monolayer ZrS2 on IrO2(110) / ML-r2SCAN+rVV10 with HSE06 band edges (remark: this method failed a lab check) / Ec − EF at the interface 0.86 eV
monolayer MoSSe (Se side down) in contact with Sb (0001) / ML-r2SCAN+rVV10 with HSE06 band edges (remark: this method failed a lab check) / Ec − EF at the interface 0.51 eV